crystal  space group  theory  bulk elastic modulus [GPa]
AgMg4Zn4Be6GaTe16  I-4, tetragonal  ML-DFT (r2SCAN)  48.0